Machine-learning estimates, not calculations

TiO2, interstitially diffusing I with charge +3, rutile / estimated r2SCAN / migration barrier: 1.48 eV
β-Ga2O3, one B atom in place of a host Ga atom immediately neighbouring the V_O defect / estimated HSE06 (remark: shallow levels aren't counted) / transition level above valence band (+2/0): 3.29 eV
GaSb (F-43m), interstitial Si atoms carrying total charge 0, zinc-blende / ML-predicted r2SCAN / activation energy for migration: 0.52 eV
α-Al2O3, As_i^+1 / estimated r2SCAN / migration barrier: 2.17 eV
SiC (P63mc), Cr interstitial in charge state +3, 4H / ML-estimated r2SCAN / hopping barrier for long-range diffusion: 2.84 eV
m-HfO2, B on Hf's site next to Nb on Hf's site / ML-HSE06 (remark: shallow levels aren't counted) / transition level for 0/-1 relative to the VBM: 4.13 eV
SrTiO3 (I4/mcm), +3 state of P on interstitial sites, tetragonal / ML-predicted HSE06 / migration barrier: 1.23 eV
wurtzite GaN (P63mc), Hf_Ga-Mg_Ga pair / ML-HSE06 / binding energy when E_F lies at the valence band's top: 0.41 eV